Machine-learning estimates, not calculations

We ran estimated r²SCAN+rVV10 on Im-3m Ta(111) on Pm-3m SrHg(110) and found that its interface separation energy is 2.11 J/m^2. When R-3m RbDyO2(0001) on Pna21 ZnSiN2(100) is calculated with estimated r²SCAN+rVV10, the interface separation energy is 0.54 J/m^2. We ran estimated r²SCAN+rVV10 on ZrN(001) (rock salt structure) with a TiAl(101) overlayer (remark: this method has passed no lab check, and failed one on pairs that react) and found that its work of interfacial separation per unit area is 2.29 J/m^2. When Cmcm SrSn(010) on Immm Li2PdO2(011) is calculated with estimated r²SCAN+rVV10 (remark: this method failed a lab check: work of separation), the interface separation energy is 1.13 J/m^2. We ran estimated r²SCAN+rVV10 on TaN(101̄0) (P6̄2m) on top of BiTi₈O₇(010) and found that its interface separation energy is 3.22 J/m^2. We ran estimated r²SCAN+rVV10 on YbSi₂(112̄0) on top of MnPd(101) and found that its interface separation energy is 2.69 J/m^2. When Al(110) on top of SiO₂(110) (I4̄2d) is calculated with estimated r²SCAN+rVV10 (remark: this method failed a lab check: work of separation), the interface separation energy is 1.65 J/m^2. When Al-terminated AlB₂(0001) (aluminium diboride structure) with a Na(110) overlayer is calculated with estimated r²SCAN+rVV10 (remark: this method has passed no lab check, and failed one on pairs that react), the work of interfacial separation per unit area is 0.95 J/m^2. We ran estimated r²SCAN+rVV10 on Sc₅Si₃(101̄0) on top of Fe₃Al₂Si₄(010) and found that its interface separation energy is 3.2 J/m^2. We ran estimated r²SCAN+rVV10 on ZrOS(110) on top of BaO(100) and found that its interface separation energy is 0.95 J/m^2. When YIr₂(110) on top of Ca₃AsN(100) is calculated with estimated r²SCAN+rVV10 (remark: this method failed a lab check: work of separation), the interface separation energy is 2.24 J/m^2. We ran estimated r²SCAN+rVV10 on MoP₂(010) on top of Ti(101̄0) and found that its interface separation energy is 4.18 J/m^2. When W₅Si₃(101) on top of Ta₂C(0001) is calculated with estimated r²SCAN+rVV10, the interface separation energy is 5.08 J/m^2. We ran estimated r²SCAN+rVV10 on ScSb(100) on top of KMgH₃(110) (remark: this method failed a lab check: work of separation) and found that its interface separation energy is 0.97 J/m^2. When P63/mmc Mo2GaC(0001) on Im-3m Cr(100) is calculated with estimated r²SCAN+rVV10, the interface separation energy is 4.3 J/m^2. When TiAl₃(001) on top of tetragonal GeO₂(100) is calculated with estimated r²SCAN+rVV10 (remark: this method failed a lab check: work of separation), the interface separation energy is 3.36 J/m^2. We ran estimated r²SCAN+rVV10 on VN(100) on top of W₂B(211) and found that its interface separation energy is 2.87 J/m^2. We ran estimated r²SCAN+rVV10 on P4/nmm ZrS(001) on Im-3m K(100) and found that its interface separation energy is 0.4 J/m^2. We ran estimated r²SCAN+rVV10 on PdGa(111) on top of LuPO₄(100) (remark: this method failed a lab check: work of separation) and found that its interface separation energy is 0.65 J/m^2. When Pd₄Se(100) on top of Au(111) is calculated with estimated r²SCAN+rVV10, the interface separation energy is 2.97 J/m^2. We ran estimated r²SCAN+rVV10 on AlB₂(0001) on top of hexagonal MoS₂(0001) (remark: this method failed a lab check: work of separation) and found that its interface separation energy is 0.48 J/m^2. When Cu(111) on top of NiGe(001) is calculated with estimated r²SCAN+rVV10, the interface separation energy is 2.67 J/m^2. When fcc Co(100) on top of Ti₂O(011̄1) is calculated with estimated r²SCAN+rVV10, the interface separation energy is 4.07 J/m^2. We ran estimated r²SCAN+rVV10 on FeAl₆(001) on top of TiCoSb(110) (remark: this method failed a lab check: work of separation) and found that its interface separation energy is 2.61 J/m^2. We ran estimated r²SCAN+rVV10 on Ibam Ba2ZnSb2(110) on P2/c YTaO4(010) and found that its interface separation energy is 0.45 J/m^2. When β-W(100) on top of Ag₂BaSnS₄(001) is calculated with estimated r²SCAN+rVV10 (remark: this method failed a lab check: work of separation), the interface separation energy is 2.7 J/m^2. We ran estimated r²SCAN+rVV10 on SiGe(110) on top of KAuO₂(010) and found that its interface separation energy is 0.35 J/m^2. When Pm-3m TmTl(111) on I4/mmm TiAl3(101) is calculated with estimated r²SCAN+rVV10, the interface separation energy is 2.47 J/m^2. When TiW(100) [bcc (100)] on top of Ti₂AlC(0001) is calculated with estimated r²SCAN+rVV10, the interface separation energy is 3.73 J/m^2. We ran estimated r²SCAN+rVV10 on Fm-3m Ir(111) on Fm-3m HfB12(111) and found that its interface separation energy is 5.86 J/m^2. When CaHCl(001) on top of ThCl₄(001) is calculated with estimated r²SCAN+rVV10, the interface separation energy is 0.36 J/m^2. When Nb₃B₂(110) on top of DyH₂(111) is calculated with estimated r²SCAN+rVV10, the interface separation energy is 2.69 J/m^2.